Wherever a method is named below, the value is a machine-learned estimate of what it would give, not a calculation or measurement. Some random noise has been added.

Here the segregation energy (energy change on moving the dopant from inside the semiconductor to its most stable interface site) for a single Au interstitial at the interface that Si(111) forms with Os (hcp) (remark: an idealized interface) is given by surrogate r2SCAN as about -2.0 eV.
This section concerns a single P atom replacing Si where Na meets Si(001) (remark: an idealized interface), whose segregation energy (final minus initial energy as the dopant leaves the semiconductor interior for the best interface site) in surrogate r2SCAN is -2.0 eV.
Using surrogate r2SCAN, we find that the minimum segregation energy (interface minus semiconductor interior, at the most favourable site) for an extra Ni atom between lattice sites at the interface between Au and Si(110) (remark: an idealized interface) is about -0.8 eV.
Surrogate r2SCAN solute segregation energy (energy with the dopant at its preferred interface site less that with it in the semiconductor) for the Fe_i defect in the interfacial region of amorphous Y0.8Sr0.2O1.4/Si(001) (remark: an idealized interface; a learned potential made the glass): 0.3 eV.
Next is the P_Ge substitutional defect at the junction of Y3Si5 and Ge(110) (remark: an idealized interface), where surrogate r2SCAN puts the segregation energy (negative when the best interface site is more stable than a site inside the semiconductor) at about -1.7 eV.
The short answer is that the surrogate r2SCAN segregation energy (final minus initial energy as the dopant leaves the semiconductor interior for the best interface site) for a single W interstitial at the plane of contact between Zr5Si3 and Si(111) (remark: an idealized interface) is about -3.5 eV.
The surrogate r2SCAN number for the interfacial segregation energy (energy at the preferred interface site, taking the semiconductor interior as zero) of an interstitial Zn atom at the interface that Si(111) forms with ScPt3 (relaxed from COD 1523300) (remark: an idealized interface) is -2.72 eV.
The interfacial dopant segregation energy for a single Ag interstitial at an interface site in the K/Si(001) stack (remark: an idealized interface), according to surrogate r2SCAN, is -2.2 eV.
For the interfacial dopant segregation energy of a single B atom replacing Ge sitting between the Pt3Si film and the Ge(111) surface (remark: an idealized interface), surrogate r2SCAN yields -0.5 eV.
In the case of Sn occupying one Si site at an interface site in the RhBi (relaxed from COD 9008914)/Si(001) stack (remark: an idealized interface), the dopant segregation energy (best interface site relative to the semiconductor interior, negative if the interface is preferred) from surrogate r2SCAN is about -0.28 eV.
Surrogate r2SCAN predicts the segregation energy (dopant energy at the best interface site minus that inside the semiconductor) for P substituting for Si placed at the Ba-on-Si(001) interface (remark: an idealized interface) to be about -0.9 eV.
Note on ScNiSi (relaxed from COD 1523283) on Si(001) with As on the Si sublattice at the interface (remark: an idealized interface): minimum segregation energy (interface minus semiconductor interior, at the most favourable site) with surrogate r2SCAN is -1.4 eV.
This section concerns one Cl atom in an interstitial position at the interface between CoSi2 (fluorite type) and Ge(110) (remark: an idealized interface), whose interface segregation energy (lowest-energy interface site minus semiconductor bulk site) in surrogate r2SCAN is -2.0 eV.
